Learned estimates of DFT results for possibly hypothetical materials (not simulated directly):

Calculations on the interface of Pb0.5Ba0.5SnO3 with potassium niobate on Ba0.5Pb0.5ZrO3(001) with an ML model of a dielectric-dependent hybrid with spin–orbit coupling (remark: this method failed a lab check) yield a valence-band offset (Ba0.5Pb0.5SnO3 minus KNbO3) of -0.27 eV.

With ML-RPBE, we obtain for the rhombohedral ThMo6S8(2-1-16) surface (#148) a RPBE adsorption energy of N of 0.45 eV.

Calculations on a Cs-on-Be antisite (Cs_Be) in orthorhombic CsBeVS3 (#62) (growth conditions most conducive to defect formation) with ML-r²SCAN with HSE06 band edges (remark: further charges may be stable) yield a defect formation enthalpy with the Fermi energy at midgap of 3.16 eV.

With ML-r²SCAN+rVV10 with HSE06 band edges, we obtain for RbNdSe2(0001) [R-3m] with a SrSn2As2(0001) [R-3m] overlayer (remark: this method failed a lab check; 4f levels left out) an n-type SBH of 2.22 eV.